Crystal  Symmetry  Method  Result
MnAu7  Fm-3m  ML-r2SCAN  interband imaginary permittivity ε″ at 0.5 eV 97
O3Ge4Sb6  P2_1/m, No. 11  ML-r2SCAN  E_ZPE 35.7 meV atom⁻¹
ScFeSi  P4/nmm  ML-r2SCAN  lowest bare plasma energy over all polarisations 2.66 eV
Ir4Ru7Ge6  Im-3m, No. 229  ML-r2SCAN  incompressibility K 262 GPa